Estimated by a model fitted to DFT

4H-SiC, Sb on Si's site next to interstitial Cu / estimated HSE06 / binding energy (attraction positive) for Sb_Si(+1) + Cu_i(+1) → Sb_Si–Cu_i(+2): -0.42 eV
baddeleyite-type HfO2, extra, interstitial nickel atom beside an extra, interstitial manganese atom / estimated HSE06 / binding energy evaluated at the host's own trapped hole's level: -2.95 eV
α-Al2O3 (space group R-3c), extra, interstitial potassium atom beside interstitial hydrogen / ML-HSE06 / binding energy evaluated at the valence band's top: -0.1 eV
ZrO2 (space group P42/nmc), Fe migration by the interstitial mechanism, tetragonal, charge +2 / ML-predicted r2SCAN / migration enthalpy: 2.25 eV